Estimates for ideal, clean interfaces

With ML-estimated r²SCAN+rVV10, we obtain for Y2BiO2(103) deposited on TaN(10-10) [P-6m2] a work of separation of 1.33 J m-2.